{"compound": "Bi (0001)/SiO₂ (110) (rutile structure) stack", "method": "ML-r2SCAN+rVV10 with HSE06 band edges", "electron injection barrier [eV]": 2.85}
{"compound": "CaMgSi", "space_group": "#62", "system": "Y_Si defect", "method": "ML-r2SCAN with HSE06 band edges", "remark": "further charges may be stable", "(0/1+) defect level above the top of the valence band [eV]": 0.11}
{"compound": "Co₂O₁₂P₃", "space_group": "#167", "method": "ML-r2SCAN+U", "modulus of elasticity in shear [GPa]": 43.2}
{"compound": "Al₇FePd₂₄", "space_group": "#162", "method": "ML-DFT-LDA", "modulus of elasticity in shear [GPa]": 63}
{"compound": "Ca₁₆InPSe₃₁Zn₁₅", "space_group": "#8", "method": "ML-HSEsol", "predicted electronic band gap [eV]": 1.92}
{"compound": "Zn2TeSe", "space_group": "Pna21", "system": "(100) surface", "method": "ML-r2SCAN+rVV10", "surface energy per unit area [J/m^2]": 0.43}
{"compound": "orthorhombic MoP₂ (010)/tetragonal BiOI (001)", "method": "ML-r2SCAN+rVV10 with HSE06 band edges", "remark": "this method failed a lab check", "electron injection barrier [eV]": -0.05}
{"compound": "As4S", "space_group": "C2/m", "system": "As and S on each other's sites, charge: 0", "method": "ML-r²SCAN", "site-exchange energy for two neighboring atoms [eV]": 0.54}
{"compound": "amorphous Si51In32Hf17 oxide", "method": "ML-r2SCAN+rVV10", "remark": "a learned potential made the glass", "modulus of elasticity in tension [GPa]": 87}
{"compound": "Ga₂O₄Sr", "space_group": "#74", "system": "Oᵢ defect, growth conditions giving the lowest defect formation energy", "method": "ML-r2SCAN with HSE06 band edges", "remark": "further charges may be stable", "energy of defect formation with the Fermi level at the gap centre [eV]": 2.38}
{"compound": "Dy₂S₂Se", "space_group": "#164", "method": "ML-HSE", "remark": "4f levels left out", "predicted electronic band gap [eV]": 2.49}
{"compound": "ZrSrOx glass (Zr:Sr = 79:21)", "method": "ML-r2SCAN with HSE06's shift", "remark": "a learned potential made the glass; this method failed a lab check", "predicted Tauc band gap [eV]": 5.21}
{"compound": "Zr₂Si on an InP (001) substrate", "method": "ML-r²SCAN", "areal energy density of the interface [J/m^2]": -0.24}
{"compound": "Pb₀.₅₃Mg₀.₂₇Zr₀.₂Ox glass", "method": "ML-r2SCAN+rVV10", "remark": "a learned potential made the glass", "per-atom formation energy [eV atom⁻¹]": -2.25}
{"compound": "Zn2CoF6", "space_group": "P21", "method": "ML-HSE", "predicted electronic band gap [eV]": 4.61}
{"compound": "bcc Ta", "system": "single ruthenium impurity atom", "method": "ML-r²SCAN", "solution enthalpy referenced to the pure solute element [eV]": -1.34}
{"compound": "(0001) BiI₂NaTe surface", "space_group": "#156", "method": "ML-r2SCAN+rVV10", "surface energy per unit area [J/m^2]": 0.10}
{"compound": "(001) ordered Tl₃Te₁.₅S₅.₅ surface", "space_group": "#59", "method": "ML-r²SCAN", "surface energy per unit area [J/m^2]": 0.16}
{"compound": "LaNaPb₄Se₆", "space_group": "#28", "method": "ML-r²SCAN", "hole effective mass [m_e]": 0.36}
{"compound": "ThB2O5", "space_group": "C2/c", "method": "ML-r²SCAN", "formation energy [eV atom⁻¹]": -3.16}
{"compound": "(001) At₄RuSb₃ surface", "space_group": "#87", "method": "ML-r2SCAN+rVV10", "surface energy per unit area [J/m^2]": 0.17}
{"compound": "P4Se3S3", "space_group": "Pmc21", "system": "P vacancy, in the growth that favours it most", "method": "ML-r2SCAN+rVV10 with HSE06 band edges", "remark": "further charges may be stable", "energy of defect formation with the Fermi level at the gap centre [eV]": 0.62}
{"compound": "AsNiO₃", "space_group": "#14", "method": "ML-r²SCAN", "predicted electronic band gap [eV]": 2.49}
{"compound": "Cr₈HgO₃₂Pb₇", "space_group": "#1", "method": "ML-r²SCAN", "electron band mass [m_e]": 7.2}
{"compound": "TiSi2-type RuAl₂ (001)/cubic Xe (111) junction", "method": "ML-r2SCAN+rVV10 with HSE06 band edges", "valence band discontinuity ΔE_v (positive if higher in RuAl₂) [eV]": 4.17}
{"compound": "Mg3Mn2Bi12Sb6W", "space_group": "Pmmm", "method": "ML-r2SCAN+rVV10", "plasma frequency [eV]": 3.25}
{"compound": "amorphous Si54Mg28Sr18 oxide", "method": "ML-r²SCAN", "remark": "a learned potential made the glass", "ΔE_form [eV atom⁻¹]": -3.02}
{"compound": "Be₁₅O₁₆Zn", "space_group": "#115", "system": "v_Be⁰ defect, Be-rich", "method": "ML-r²SCAN", "E_form [eV]": 8.01}
{"compound": "AsBiCs₄Cu₂", "space_group": "#38", "method": "ML-r2SCAN+rVV10", "electron band mass [m_e]": 0.40}
{"compound": "AlSiTi", "space_group": "#43", "method": "ML-r²SCAN", "predicted electronic band gap [eV]": 0.00}
{"compound": "Ho on a 6H-SiC (0001) substrate", "method": "ML-r2SCAN with HSE06 band edges", "remark": "this method failed a lab check; 4f levels left out", "electron injection barrier [eV]": 0.96}
{"compound": "SrCa7Zr12O32", "space_group": "Cm", "method": "ML-r²SCAN", "hole effective mass [m_e]": 6.5}